compound  space group  case  method  remark  result
Al0.0625Ga0.9375As0.5625Sb0.4375/In0.1875Al0.8125As0.9375Sb0.0625 heterostructure, pseudomorphic on GaP(001)  -  -  ML-HSE06 with spin–orbit coupling  this method failed a lab check  barrier height for electrons going from Al0.0625Ga0.9375As0.5625Sb0.4375 to In0.1875Al0.8125As0.9375Sb0.0625 -0.3 eV
Tl4Ni7(PO4)6  Cm  T/K = 300  ML-r²SCAN+U  -  isotopically pure κ_ph 1.2 W/m-K
high-temperature BaGeO3 (001) on cubic CaS (100)  -  -  ML-r²SCAN+rVV10 with HSE06 band edges  -  barrier height for holes going from BaGeO3 to CaS -2.4 eV
chalcopyrite silver indium ditelluride(110) surface  -  -  ML-r2SCAN  -  ionization potential 5.4 eV
Ba3SrCa4N4(001) surface  I4mm  -  ML-RPBE  -  OH adsorption energy (RPBE) -2.0 eV
Sr(001) on CaF2(111) (fluorite structure)  -  -  ML-r²SCAN+rVV10  this method failed a lab check  separation work 0.3 J m⁻²
Ag  Fm-3m  dilute Sb solute  ML-r2SCAN  -  enthalpy of dissolution of the solute from its elemental form 0.2 eV
Ti4Si3GeO16  P4/m  -  ML-r2SCAN  -  ΔE_f -3.0 eV atom⁻¹
Ti alloyed with O (T = 650 K)  -  -  ML-r2SCAN  -  grain boundary segregation free energy -0.1 eV
amorphous 82.4MgO-17.6Al2O3 (mol%)  -  -  ML-r²SCAN+rVV10  a learned potential made the glass  elastic modulus 128 GPa
Ba0.5Sr0.5Sn0.25Ge0.75O3/Ba0.5Sr0.5Sn0.25Ti0.75O3 on Sr0.5Pb0.5Zr0.5Sn0.5O3(001)  -  -  an ML model of a dielectric-dependent hybrid with spin–orbit coupling  this method failed a lab check  barrier height for holes going from Ba0.5Sr0.5Sn0.25Ge0.75O3 to Ba0.5Sr0.5Sn0.25Ti0.75O3 0.1 eV
In5As3S3  Pmm2  -  ML-DD-r²SCANH with spin-orbit coupling  -  estimated band gap E_g 1.3 eV
Mg2CdBr6·12H2O  R-3  -  ML-r²SCAN+rVV10  -  hole effective mass 9 m0
cubic PbS (100) on cubic BAs (110)  -  -  ML-r²SCAN+rVV10 with HSE06 band edges  -  barrier height for holes going from PbS to BAs 0.2 eV
Nb8W7Si3B6  I4/mcm  -  ML-r2SCAN  -  ΔE_f -0.6 eV atom⁻¹
Mg2BrCl3  R-3m  lithium-for-magnesium substitution  ML-r²SCAN+rVV10 with HSE06 band edges  further charges may be stable  E(0/-) - E_VBM 1.6 eV
β-In0.5Al1.5O3/β-Al0.25In0.25Ga1.5O3 heterostructure, pseudomorphic on β-Al0.5Ga1.5O3(001)  -  -  an ML model of a dielectric-dependent hybrid with spin–orbit coupling  this method failed a lab check  barrier height for holes going from β-Al1.5In0.5O3 to β-Al0.25In0.25Ga1.5O3 -0.3 eV
Ge5AsSb4  I4/mmm  -  ML-r²SCAN+rVV10  -  bulk modulus B_0 71 GPa
V5NiRh2  P-4m2  -  ML-r2SCAN  -  ħω_p 3.1 eV
Rb2MgGeTe4  C2/c  -  ML-r²SCAN+rVV10  -  shear modulus of elasticity 7 GPa
Ca3SeO6  C2/c  -  ML-r2SCAN  -  shear modulus of elasticity 58 GPa
LiSrTa2O6(OH)  Ama2  (110) surface, from the bulk band edges  ML-r2SCAN  -  ionization potential 6.6 eV
CdCu4SbP11  I222  -  ML-r2SCAN  -  estimated band gap E_g 0.7 eV
AgLaMn2O6  Fm-3m  -  ML-HSE06, on the structure from r²SCAN+U  -  high-frequency dielectric constant 9